Estimated by a model fitted to DFT

When one In atom in place of a host Hf atom immediately neighbouring the Fe-on-Zr substitution in Hf0.5Zr0.5O2 in hafnia's polar orthorhombic form, with Hf and Zr in alternate (001) planes is calculated with surrogate HSE06 (remark: shallow levels aren't counted), the transition level below conduction band (-2/-3) is 2.18 eV.